Read every value below as a machine-learned estimate of what the stated method would give, not as a calculation or measurement. Some random noise has been added.

For the association energy (energy released on pairing, with all species neutral) of a single N vacancy as a nearest neighbour of the Se-on-N substitution in BN (P63/mmc), ML-estimated HSE06 yields 3.4 eV.
The ML-estimated HSE06 value of the binding energy (neutral pair relative to its separate neutral parts, positive if bound) for S occupying one Se site and Te substituting for Se side by side in ZnSe is about 0.2 eV.
[ML-estimated HSE06] The defect-pair binding energy for the Nb_i defect adjacent to a single S atom replacing O in anatase TiO2 (remark: all defects neutral) is about 0.2 eV.
For a system consisting of an interstitial Zn atom trapped at a vacant O site in LaAlO3 (R-3c), the ML-estimated HSE06 neutral complex binding energy is 3.5 eV.
In this work, the defect binding energy (pair and separate parts all uncharged, positive means bound) for W on the Ti sublattice immediately neighbouring Br occupying one O site in rutile TiO2 at the ML-estimated HSE06 level is 2.2 eV.
System: substitutional Y on the Ge site next to a vacant Ge site in quartz-type GeO2; functional: ML-estimated HSE06; defect-pair binding energy (all species neutral, positive for attraction): 3.8 eV.
Evaluating the defect binding energy (pair and separate parts all uncharged, positive means bound) for monolayer MoTe2 containing the Ca-on-Te substitution and an adsorbed Mo atom as nearest neighbours with ML-estimated HSE06 gives 1.30 eV.
Result for rutile TiO2 with the N_O substitutional defect sitting right next to a single As atom replacing O, ML-estimated HSE06 level, binding energy (neutral pair relative to its separate neutral parts, positive if bound): 1.32 eV.
For a complex of an extra Ti atom between lattice sites and a single Cl atom replacing O at nearest-neighbour separation in SnO2, ML-estimated HSE06 gives the binding energy (drop in energy from two distant neutral defects to one neutral pair) as -0.6 eV.
If ML-estimated HSE06 is used for substitutional C on the Sr site and the C-on-Sr substitution side by side in tetragonal SrTiO3 (remark: all defects neutral), the resulting defect-defect binding energy is 0.2 eV.
Going by ML-estimated HSE06, the defect-defect binding energy for a single H atom replacing As as a nearest neighbour of Au on the Ga sublattice in zinc-blende GaAs (remark: all defects neutral) should be 1.2 eV.
The ML-estimated HSE06 data give the pair dissociation energy (energy needed to split the neutral pair into isolated neutral defects) for Sn on the Zn sublattice as a nearest neighbour of Sb substituting for Te in ZnTe (F-43m) as 2.5 eV.
Next is InGaAs2 (P-4m2) containing P on the Ga sublattice and Ti on the Ga sublattice as nearest neighbours, where ML-estimated HSE06 puts the neutral-state binding energy at 0.83 eV.
Within the ML-estimated HSE06 approximation, the pairing energy (isolated neutral defects minus neutral pair, positive if bound) for an extra Pd atom between lattice sites immediately neighbouring substitutional Bi on the O site in α-Al2O3 takes the value about 5.8 eV.
